Machine-learning estimates for known or invented materials:

Ca2Ag2Sn5P6O28 (Pccm) was studied in ML-B3LYP, where its static permittivity equals 8.9. Within ML-r2SCAN+rVV10, monoclinic HgRb₄Se₂Te₅VY(110) (C2, no. 5) is found to have an ionization energy of 4.40 eV.